Output of a DFT surrogate for materials that may not exist (not simulated directly):

Ac2(HfN2)S2 [C2/m, No. 12] by ML-r2SCAN meta-GGA => vibrational Helmholtz free energy at 100 K 39.8 meV atom⁻¹
MnAl [Pm-3m, No. 221], neutral Mn vacancy, Mn-rich conditions by ML-r2SCAN meta-GGA => change in total magnetic moment 2.99 Bohr magnetons
YPtIn [P-62m, No. 189] by ML-r2SCAN meta-GGA => Pugh's ductility index (B/G) 3.08
Ba3Ag2Ge2 [C2/m, No. 12] by ML-r2SCAN meta-GGA => absorptive part ε_2 of the interband dielectric function averaged from 800 to 2500 nm 15.5
SrGe(AsO4)2 [P-3, No. 147] by ML-r2SCAN shifted to the HSE06 gap => long-wavelength refractive-index anisotropy 0.027
BaNiTeO6 [P312, No. 149] by ML-r2SCAN meta-GGA => r²SCAN energy gap without spin-orbit interaction 1.66 eV
Sr2LaAl [P4mm, No. 99] by ML-r2SCAN meta-GGA => interband contribution to ε_2 at 1.5 eV 19.8
Ti3NbGa4 [Pmn21, No. 31] by ML-r2SCAN meta-GGA => reflectivity at 650 nm 52.8 %
BaScCrO4 [P21/c, No. 14] by ML-r2SCAN meta-GGA => polaronic binding energy of a conduction electron 213 meV
BaSi6 [C2/m, No. 12] by ML-r2SCAN meta-GGA => Ranganathan–Ostoja-Starzewski anisotropy index 0.39
Fr3K2Rb3Ag4H12 [C2/m, No. 12] by ML-HSE06 hybrid DFT => predicted spin-orbit-corrected direct band-gap energy 3.16 eV
a-As10Ge76Sb14 by ML-r2SCAN+rVV10 (remark: a learned potential made the glass) => CN_avg 4.0